Machine-learning estimates, not calculations

## C2/m As2Te3(001) on I41/a BaWO4(112)
ML-estimated r2SCAN+rVV10 results
interface separation energy: 0.29 J/m2